Rough figures, taken from calculations and perturbed at random.

If approximate DFT-r2SCAN is used for B substituting for Ge or Si at the Si0.5Ge0.5/Si(110) heterointerface (sheet concentration of 1.19×10¹⁴ atoms/cm²) (remark: the alloy is an ordered stand-in), the resulting energy relative to the main interface site (in place of Si, in the second atomic layer of Si0.5Ge0.5) is about -0.02 eV.
If you need the energy relative to the main interface site (as an interstitial, in the interior of Si0.75Ge0.25) for Cu as an interstitial at the interface of Si0.75Ge0.25 on Si(001) (1.69×10¹⁴ per cm²) (remark: the alloy is an ordered stand-in), approximate DFT-HSE06 gives 0.09 eV.
For substitutional Ga on Ge or Si sites at the Ge/Si(001) interface (sheet concentration of 1.69×10¹⁴ atoms/cm²), we find the approximate DFT-HSE06 energy relative to the main interface site (in place of Ge, in the interior of Ge) to be -0.11 eV.
For B in place of Ge or Si at the interface of Si0.5Ge0.5 on Si(001) (1.69×10¹⁴ per cm²) (remark: the alloy is an ordered stand-in), we find the approximate DFT-r2SCAN energy relative to the main interface site (in place of Si, in the interior of Si0.5Ge0.5) to be about -0.02 eV.
Here the energy relative to the main interface site (as an interstitial, in the interior of Si) for Cu_i at the Ge/Si(001) heterointerface (sheet concentration of 1.69×10¹⁴ atoms/cm²) (remark: another sort of site lies lower) is given by approximate DFT-r2SCAN as -0.1 eV.
We report the approximate DFT-HSE06 energy relative to the main interface site (in place of Si, in the third atomic layer of Si) for substitutional P on Ge or Si sites at the Ge/Si(001) interface (sheet concentration of 1.69×10¹⁴ atoms/cm²) as 0.04 eV.
In this work, the energy relative to the main interface site (as an interstitial, in the interior of Si) for F (interstitial) at the boundary between the Si0.5Ge0.5 layer and the underlying Si(111) (sheet concentration of 1.95×10¹⁴ atoms/cm²) (remark: the alloy is an ordered stand-in) at the approximate DFT-HSE06 level is 0.01 eV.
In the case of interfacial Fe occupying Al or Ga lattice sites in the Al0.25Ga0.75N/GaN(0001) heterostructure (sheet concentration of 2.85×10¹⁴ atoms/cm²), the energy relative to the main interface site (in place of Ga, in the fifth atomic layer of GaN) from approximate DFT-r2SCAN is about 0.0 eV.
With the approximate DFT-HSE06 functional, the energy relative to the main interface site (in place of P, in the fourth atomic layer of InP) for interfacial O occupying As or P lattice sites in the In0.5Ga0.5As/InP(001) heterostructure (sheet concentration of 1.43×10¹⁴ atoms/cm²) works out to 0.04 eV.
For In in place of Al or Ga at the interface of AlAs on GaAs(001) (1.56×10¹⁴ per cm²), the energy relative to the main interface site (in place of Al, in the interior of AlAs) at the approximate DFT-HSE06 level of theory is -0.03 eV.
Modelling Pb in place of Ge or Si at the interface of Si0.75Ge0.25 on Si(110) (1.19×10¹⁴ per cm²) (remark: the alloy is an ordered stand-in) with approximate DFT-HSE06, one finds that the energy relative to the main interface site (in place of Si, in the interior of Si) is 0.0 eV.
The approximate DFT-HSE06 prediction for the energy relative to the main interface site (as an interstitial, in the interior of Ge) of Li (interstitial) at the boundary between the GaAs layer and the underlying Ge(001) (sheet concentration of 1.55×10¹⁴ atoms/cm²) is 0.2 eV.
